Approximate values: calculated results with some random noise added.

Density functional theory with approximate HSE06 hybrid DFT puts the energy at the In site in bulk InP relative to the main interface site for Sc in place of Ga or In at the interface of In0.5Ga0.5As on InP(001) (1.43×10¹⁴ per cm²) at about 0.0 eV.
For substitutional Sb on Ge or Si sites at the Si0.5Ge0.5/Si(110) interface (1.19·10¹⁴ at./cm²) (remark: the alloy is an ordered stand-in), the approximate HSE06 hybrid DFT energy with respect to the main interfacial site when replacing germanium in the first atomic layer of Si0.5Ge0.5 is 0.0 eV.
Approximate r2SCAN meta-GGA puts the E(Ga site, 5th atomic layer of GaN) − E(main interface site) for a substitutional B impurity (Al or Ga site) at the Al0.25Ga0.75N/GaN(0001) interface (2.85·10¹⁴ at./cm²) at about 0.04 eV.
With the approximate r2SCAN meta-GGA functional, the energy at the Ga site in bulk GaAs relative to the main interface site for In in place of Al or Ga at the interface of Al0.25Ga0.75As on GaAs(001) (1.56×10¹⁴ per cm²) works out to about 0.0 eV.
Estimated energy at the Al site in bulk In0.5Al0.5As relative to the main interface site for a substitutional Be impurity (Al or In site) at the In0.5Al0.5As/InP(001) interface (1.43·10¹⁴ at./cm²) (approximate HSE06 hybrid DFT): 0.03 eV.
The entry for S substituting for Ge or Si at the Si/Si0.75Ge0.25(001) interface (1.66·10¹⁴ at./cm²) (remark: the alloy is an ordered stand-in) records the approximate r2SCAN meta-GGA site energy w.r.t. the main interface site (substitutional, bulk-like Si) as about 0.06 eV.
Method: approximate r2SCAN meta-GGA; property: relative energy (As site in the 2nd atomic layer of In0.5Al0.5As vs. main interface site); structure: Te incorporated on the As sublattice at the In0.5Al0.5As-on-In0.5Ga0.5As(001) interface (1.44·10¹⁴ at./cm²); value: 0.2 eV.
Note that the approximate r2SCAN meta-GGA energy at the Ga site in bulk GaAs relative to the main interface site for a substitutional Sc impurity (Ga or In site) at the In0.25Ga0.75As/GaAs(001) interface (1.56·10¹⁴ at./cm²) is 0.22 eV.
Approximate HSE06 hybrid DFT | substitutional N on Ge or Si sites at the Si0.5Ge0.5/Si(001) interface (1.69·10¹⁴ at./cm²) (remark: another sort of site lies lower; the alloy is an ordered stand-in) | energy with respect to the main interfacial site when replacing Si in the first atomic layer of silicon | 0.00 eV
For reference, the approximate r2SCAN meta-GGA substitutional impurity energy in the third atomic plane of silicon, referenced to the principal interface site for substitutional Tl on Ge or Si sites at the Si0.75Ge0.25/Si(110) interface (1.19·10¹⁴ at./cm²) (remark: the alloy is an ordered stand-in) is about 0.07 eV.
With approximate r2SCAN meta-GGA, the energy at the Si site in bulk Si0.5Ge0.5 relative to the main interface site for B in place of Ge or Si at the interface of Si0.5Ge0.5 on Si(111) (1.95×10¹⁴ per cm²) (remark: the alloy is an ordered stand-in) is -0.1 eV.
If approximate r2SCAN meta-GGA is used for Be in place of Al or Ga at the interface of Al0.25Ga0.75N on GaN(0001) (2.85×10¹⁴ per cm²), the resulting relative energy (Al site in the 2nd atomic layer of Al0.25Ga0.75N vs. main interface site) is -0.04 eV.
Property: ΔE (interface interstitial minus main interface site); system: the chlorine interstitial defect at the interface formed by Si0.75Ge0.25 on the (110) face of silicon (1.19·10¹⁴ at./cm²) (remark: the alloy is an ordered stand-in); approximate r2SCAN meta-GGA value: 0.03 eV.
